Estimates for ideal, clean interfaces

Formula	Functional	Remark	Ideal work of separation (W_sep) [J/m2]
lithium(110) on a calcium pyrotantalate (110) substrate	ML-r2SCAN+rVV10	this method failed a lab check: work of separation	0.92